Surrogate-model predictions

Calculations on a Li–Sc defect pair (Li(Hf)–Sc(Hf)) in m-HfO2 with estimated HSE06 yield a binding energy E_b (Li(Hf)′′′ + Sc(Hf)′ → (Li(Hf)–Sc(Hf))′′′′, > 0 is attractive) of -0.53 eV. With ML-estimated HSE06, we obtain for a Cu–Sc defect pair (Cu(Mg)–Sc(Mg)) in rock-salt MgO a binding energy E_b (Cu(Mg)′ + Sc(Mg)^× → (Cu(Mg)–Sc(Mg))′, > 0 is attractive) of 0.35 eV. Calculations on a F–Si defect pair (F(S)–Si(W)) in 2H-S2W with surrogate HSE06 yield a binding energy E_b (F(S)^• + Si(W)′ → (F(S)–Si(W))^×, > 0 is attractive) of 1.28 eV. With ML-estimated HSE06, we obtain for Sb on Ga's site next to Te on O's site in β-Ga2O3 (space group C2/m) a binding energy E_b (Sb(Ga)^× + Te(O)^× → (Sb(Ga)–Te(O))^×, > 0 is attractive) of 0.35 eV. Calculations on a S–Na defect pair (S(C)–Na(i)) in diamond (C) with ML-predicted HSE06 yield a binding energy E_b (Fermi level in the middle of the gap, > 0 is attractive) of -0.2 eV. With estimated HSE06, we obtain for a C–Mo defect pair (C(Ga)–Mo(Ga)) in zinc-blende GaP (space group F-43m) a binding energy E_b (C(Ga)^• + Mo(Ga)^•• → (C(Ga)–Mo(Ga))^•••, > 0 is attractive) of -0.39 eV. With ML-estimated HSE06, we obtain for a Be–O defect pair (Be(i)–O(i)) in molybdenite (MoS2) (space group P63/mmc) a binding energy E_b (neutral defects, > 0 is attractive) of 0.39 eV. With estimated HSE06, we obtain for a P–F defect pair (P(Ga)–F(i)) in hexagonal GaN a binding energy E_b (P(Ga)^•• + F(i)′ → (P(Ga)–F(i))^•, > 0 is attractive) of 1.11 eV. Calculations on a N–Nb defect pair (N(O)–Nb(La)) in A-type La2O3 with ML-predicted HSE06 yield a binding energy E_b (N(O)^••••• + Nb(La)^•• → (N(O)–Nb(La))^•••••••, > 0 is attractive) of -0.11 eV. With ML-estimated HSE06, we obtain for a Re–Cl defect pair (Re(Al)–Cl(i)) in wurtzite AlN a binding energy E_b (Re(Al)′ + Cl(i)′ → (Re(Al)–Cl(i))′′, > 0 is attractive) of 0.53 eV. With ML-HSE06, we obtain for Fe on Ti's site next to a vacancy of O in rutile TiO2 (space group P42/mnm) a binding energy E_b (Fermi level at the host's own trapped hole's level, > 0 is attractive) of 0.13 eV. Calculations on a Hf–Te defect pair (Hf(In)–Te(O)) in bixbyite In2O3 with ML-predicted HSE06 yield a binding energy E_b (neutral defects, > 0 is attractive) of 0 eV.